* amorphous Si57Zr18Ca15B10 oxynitride with 28% N: ML-r²SCAN with HSE06's shift (remark: a learned potential made the glass; this method failed a lab check) predicted Tauc gap energy ET 4.26 eV
* amorphous Hf20.1Al7.6Zr4.5Ti2.4O65.4: ML-r²SCAN with HSE06's shift (remark: a learned potential made the glass; this method failed a lab check) predicted Tauc gap energy ET 4.48 eV
* amorphous LaSbTeS (atomic ratio La:Sb:Te:S = 12:15:56:17): ML-r²SCAN with HSE06's shift (remark: a learned potential made the glass; this method failed a lab check) predicted Tauc gap energy ET 0.84 eV
* amorphous Al57La43 oxide: ML-r²SCAN with HSE06's shift (remark: a learned potential made the glass; this method failed a lab check) predicted Tauc gap energy ET 5.78 eV
* amorphous Si9.7Zr8.7Ge8.1P5.8O67.6: ML-r²SCAN with HSE06's shift (remark: a learned potential made the glass; this method failed a lab check) predicted Tauc gap energy ET 5.79 eV
* amorphous Y–Ca–Al–O–N (22.6 at.% Y, 12.5 at.% Ca, 11.1 at.% Al, 35.5 at.% O and 18.3 at.% N): ML-r²SCAN with HSE06's shift (remark: a learned potential made the glass; this method failed a lab check) predicted Tauc gap energy ET 3.41 eV
* amorphous Y18.8Sr18.8Hf5.1O57.3: ML-r²SCAN with HSE06's shift (remark: a learned potential made the glass; this method failed a lab check) predicted Tauc gap energy ET 4.80 eV
* amorphous La68Ni32 oxynitride with 9% N: ML-r²SCAN with HSE06's shift (remark: a learned potential made the glass; this method failed a lab check) predicted Tauc gap energy ET 3.48 eV
* amorphous Hf22.6Si5.8Zr3.1Sr2.7O65.8: ML-r²SCAN with HSE06's shift (remark: a learned potential made the glass; this method failed a lab check) predicted Tauc gap energy ET 5.56 eV
* amorphous Te46Al43As11 oxynitride with 50% N: ML-r²SCAN with HSE06's shift (remark: a learned potential made the glass; this method failed a lab check) predicted Tauc gap energy ET 2.91 eV
* amorphous In73Zn14Ni13 oxide: ML-r²SCAN with HSE06's shift (remark: a learned potential made the glass; this method failed a lab check) predicted Tauc gap energy ET 1.99 eV
* amorphous Zr18.7Ti11Sn3.7O66.7: ML-r²SCAN with HSE06's shift (remark: a learned potential made the glass; this method failed a lab check) predicted Tauc gap energy ET 4.26 eV
* amorphous Nb27.7Ba1.5O70.8: ML-r²SCAN with HSE06's shift (remark: a learned potential made the glass; this method failed a lab check) predicted Tauc gap energy ET 4.15 eV
* amorphous Si–Nb–O–N (19.3 at.% Si, 15.1 at.% Nb, 43.9 at.% O and 21.6 at.% N): ML-r²SCAN with HSE06's shift (remark: a learned potential made the glass; this method failed a lab check) predicted Tauc gap energy ET 3.41 eV
* amorphous In28.1Si5.6Sn2.3W1.5O62.5: ML-r²SCAN with HSE06's shift (remark: a learned potential made the glass; this method failed a lab check) predicted Tauc gap energy ET 2.79 eV
* amorphous Ni40Sn30Ca24B6 oxide: ML-r²SCAN with HSE06's shift (remark: a learned potential made the glass; this method failed a lab check) predicted Tauc gap energy ET 3.27 eV
* amorphous Si30.3Zn2.4Sr2.1O65.2: ML-r²SCAN with HSE06's shift (remark: a learned potential made the glass; this method failed a lab check) predicted Tauc gap energy ET 6.29 eV
* amorphous GeTeSe (atomic ratio Ge:Te:Se = 10:23:67): ML-r²SCAN with HSE06's shift (remark: a learned potential made the glass; this method failed a lab check) predicted Tauc gap energy ET 1.10 eV
* amorphous Hf–Ge–O–N (18.4 at.% Hf, 17.6 at.% Ge, 48 at.% O and 16 at.% N): ML-r²SCAN with HSE06's shift (remark: a learned potential made the glass; this method failed a lab check) predicted Tauc gap energy ET 3.86 eV
* amorphous Bi28Pb15.1O57: ML-r²SCAN with HSE06's shift (remark: a learned potential made the glass; this method failed a lab check) predicted Tauc gap energy ET 2.84 eV
* amorphous Ga33Si12Ge7Te48: ML-r²SCAN with HSE06's shift (remark: a learned potential made the glass; this method failed a lab check) predicted Tauc gap energy ET 0.96 eV
* amorphous Al51Si37Hf12 oxynitride with 50% N: ML-r²SCAN with HSE06's shift (remark: a learned potential made the glass; this method failed a lab check) predicted Tauc gap energy ET 4.31 eV
* amorphous La12Ta9.8Al8.6Zn7.1O62.5: ML-r²SCAN with HSE06's shift (remark: a learned potential made the glass; this method failed a lab check) predicted Tauc gap energy ET 5.07 eV
* amorphous GeAsSe (atomic ratio Ge:As:Se = 5:43:52): ML-r²SCAN with HSE06's shift (remark: a learned potential made the glass; this method failed a lab check) predicted Tauc gap energy ET 1.48 eV
* amorphous Hf16.5Si11.4Al5.5La1O65.6: ML-r²SCAN with HSE06's shift (remark: a learned potential made the glass; this method failed a lab check) predicted Tauc gap energy ET 5.92 eV
* amorphous silver-indium-germanium-sulfur (36 at.% Ag, 5 at.% In, 34 at.% Ge and 25 at.% S): ML-r²SCAN with HSE06's shift (remark: a learned potential made the glass; this method failed a lab check) predicted Tauc gap energy ET 0.56 eV
* amorphous As50Ga6S44: ML-r²SCAN with HSE06's shift (remark: a learned potential made the glass; this method failed a lab check) predicted Tauc gap energy ET 1.46 eV
* amorphous Hf70Cu19Al8Pb3 oxide: ML-r²SCAN with HSE06's shift (remark: a learned potential made the glass; this method failed a lab check) predicted Tauc gap energy ET 4.28 eV
* amorphous Al–B–Si–O–N (22.3 at.% Al, 9.1 at.% B, 8.4 at.% Si, 53 at.% O and 7.2 at.% N): ML-r²SCAN with HSE06's shift (remark: a learned potential made the glass; this method failed a lab check) predicted Tauc gap energy ET 5.87 eV
* amorphous Ta79Ba13Ge8 oxide: ML-r²SCAN with HSE06's shift (remark: a learned potential made the glass; this method failed a lab check) predicted Tauc gap energy ET 4.75 eV
* amorphous TaInSe (atomic ratio Ta:In:Se = 9:9:82): ML-r²SCAN with HSE06's shift (remark: a learned potential made the glass; this method failed a lab check) predicted Tauc gap energy ET 1.37 eV
* amorphous Zr14.5La9.6Si7.2P3.1O65.6: ML-r²SCAN with HSE06's shift (remark: a learned potential made the glass; this method failed a lab check) predicted Tauc gap energy ET 5.53 eV